At the ML-r2SCAN level, Y2AgS [Cmcm] shows an interband ε2 (1.25 eV) of 21.3.
At the ML-r2SCAN level, Th6Ni33Sn3Mo [P4/mmm] shows a spin polarisation of current of 11 %.